Estimates, from a fitted model

Table. ML-estimated Debye temperature [K].
Li3Co2RuO6, 485
KCd2, 148
Rb3Mn2BiTe7, 137
La16Nb13, 165
Y4MoCd, 242
Ti2FeGe8, 405
NaIr2, 261
LaPtSb3, 227